RaSm63 in P-4m2, (001) surface | ML-r²SCAN | surface energy: 0.8 J m-2
Pa-3 MgTe2(100) on R-3m GaGeTe(0001) | ML-r2SCAN+rVV10 (remark: this method failed a lab check) | work of interfacial separation: 0.2 J m-2
NaLiIrF₆ in I-4m2 | ML-r2SCAN+U (remark: without LO-TO splitting) | top zone-centre optical mode: 623 cm-1
Pb₀.₅Ca₀.₅ZrO₃/KNb₀.₂₅Ta₀.₇₅O₃ (substrate: BiLuO₃(001)) | an ML model of a dielectric-dependent hybrid+SOC (remark: this method failed a lab check) | band offset CBM(KTa₀.₇₅Nb₀.₂₅O₃) − CBM(Ca₀.₅Pb₀.₅ZrO₃): -1.9 eV
non-crystalline Te₀.₃₁Ge₀.₂₇As₀.₂₄Si₀.₁Se₀.₀₈ | an ML model of a learned potential | mass per unit volume: 4.8 g/cm³
Ca₄Mn₃GePb₄O₂₀ in P2₁ | ML-HSE | optical permittivity ε_opt: 5.4
Li₃Bi(BO₃)₂ in P-1 | ML-r2SCAN+U | predicted bandgap: 4.1 eV
Mo₂O₃(AsO₄)₂ in Pc | ML-r2SCAN+U | predicted bandgap: 2.9 eV
CdBaTe2 in Cm, K on Ba's site, in the growth that favours it most | ML-r2SCAN+rVV10 with HSE06 band edges (remark: further charges may be stable) | E_form (EF at midgap): -0.1 eV
PbMnO₃ in P4mm, V_Mn center, in the growth that favours it most | ML-r2SCAN with HSE06 band edges (remark: further charges may be stable) | E_form (EF at midgap): 2.5 eV
TaY2Si4 in Immm, (114) surface | ML-r²SCAN | vacuum work function: 3.9 eV
Pnma Ni2Ge(101) on Imma MgB7(010) | ML-r2SCAN+rVV10 with HSE06 band edges (remark: this method failed a lab check) | Schottky barrier to the conduction band: 1.3 eV
V₂BBi₇F₂₄ in R3m, (11-20) surface | ML-r2SCAN+rVV10 | IP: 4.8 eV
HfOs on Ge(111) | ML-r²SCAN | interface energy E_int: 1.0 J m-2
La₂O₂S(0001) deposited on Y₂S₃(10-1) | ML-r2SCAN+rVV10 (remark: this method failed a lab check) | work of interfacial separation: 1.0 J m-2
BaGa2GeTe5 in Pc | ML-r2SCAN+rVV10 (remark: without LO-TO splitting) | top zone-centre optical mode: 243 cm-1